Surrogate-model predictions

Crystal, Symmetry, System, Theory, Remark, Result
monoclinic ZrO2, P21/c, rhenium substituting for zirconium paired with titanium replacing a zirconium atom, ML-predicted HSE06, shallow levels aren't counted, energy of the +1/0 transition above the valence band top 3.53 eV
zinc-blende CdTe, F-43m, Sc_Cd substitutional defect as a nearest neighbour of interstitial H, estimated HSE06, shallow levels aren't counted, +2/0 ionization level above the VBM 0.9 eV
quartz (SiO2), P3221, single O interstitial and one N atom in place of a host O atom side by side, ML-HSE06, shallow levels aren't counted, +2/+1 thermodynamic level (from VBM) 0.43 eV
cubic In2O3, -, vacancy left by a missing In atom with substitutional C on the In site as its nearest neighbour, ML-predicted HSE06, shallow levels aren't counted, location of ε(0/-2) above the valence band edge 1.84 eV
HfZrO4, Pc, "one Co atom in an interstitial position and substitutional As on the Hf site side by side, an ordered alloy", estimated HSE06, shallow levels aren't counted, position of the 0/-1 level above the VBM 4.23 eV
wurtzite GaN, -, Cd on Ga's site next to Hf on Ga's site, estimated HSE06, shallow levels aren't counted, ε(+1/0) above the valence band maximum 0.07 eV
zinc-blende GaAs, -, V_Ga-K_i complex, ML-HSE06, shallow levels aren't counted, ε(0/-1) above the valence band maximum 0.13 eV
HfO2, Pca21, complex of substitutional C on the O site and the Li_i defect at nearest-neighbour separation, surrogate HSE06, shallow levels aren't counted, transition level above valence band (+5/+3) 2.72 eV
B4 ZnO, -, Ba on Zn's site next to I on O's site, ML-estimated HSE06, shallow levels aren't counted, position of the +2/+1 level above the VBM 0.27 eV
MgO, Fm-3m, Lu replacing a Mg atom beside Lu replacing a Mg atom, surrogate HSE06, shallow levels aren't counted, ε(0/-1) referenced to the valence band edge 6.41 eV
wurtzite AlN, -, Ti at a site normally held by Al in the first coordination shell of Fe substituting for Al, estimated HSE06, shallow levels aren't counted, transition level above valence band (+1/0) 2.6 eV
Ge-I, -, nearest-neighbour pair of Pd on the Ge sublattice and C on the Ge sublattice, ML-predicted HSE06, shallow levels aren't counted, energy of the 0/-1 transition above the valence band top 0.47 eV